Estimates, from a fitted model

For each compound: ML-estimated refraction index; ML-estimated incompressibility [GPa]; ML-estimated Debye temperature Θ_D [K]; ML-estimated thermal conductivity [W/(m K)]; ML-estimated high-frequency permittivity
Zn₄NaB₃O₉ (space group #13) 1.68 69 402 3.45 2.8
Rb2Cu2(SO4)3 1.62 33 305 2.09 2.7
NiH₄Cl₂O₂ 1.66 27 329 2.70 2.8
Sm₃Y₂H₅Se₁₀ 2.65 45 221 1.29 6.5
Li3MnPCO7 1.59 69 520 1.89 2.6
Tm2TaO4F3 1.85 130 373 1.72 3.5
SnHg7As4I6 3.07 25 122 0.393 9
Rb2SnP2O8 1.61 49 373 1.85 2.6
Mg7Si3Cl2O12 1.64 110 642 4.39 2.7
SrAl₂Ge₂O₈ (space group #15) 1.63 80 428 2.75 2.6
Zn₀.₉₉Ga₀.₀₁O 1.97 140 426 30.6 3.7
Mn₂Ag₁₄O₉ 2.66 90 192 1.21 6.6
Sn₃Zn₂Ca₃P₆O₂₆ 1.69 90 484 2.24 2.9
Cu2Si2Ni3Te3O18 1.90 100 448 3.30 3.6
NbTmO₄ 2.13 180 428 2.90 4.6
Nb₂O₁₃Se₄ 2.07 30 298 2.09 4.3
Ba₂MgP₂H₄O₁₀ 1.66 59 407 1.63 2.8
Ag₄EuSe₂NO₈ 2.10 63 214 0.75 4.5
CsBa₂AgP₂ 3.02 29 175 0.80 7.5
VBO₄ 1.96 34 460 10.8 3.7
Cu₂AgVF₆ (space group #225) 1.88 65 239 1.11 3.3
CaBr₂H₄O₂ 1.68 23 242 1.45 2.9
Gd2GeTeO4 2.36 100 310 2.13 5.6
ZnH₂Cl₂O 1.61 19 238 1.29 2.6